Predictions of a model fitted to DFT for real and hypothetical materials (not calculations):

ML-r2SCAN+rVV10 run on Ag2SbS (R-3m, No. 166) finished: real part of the relative permittivity at 633 nm = -2.1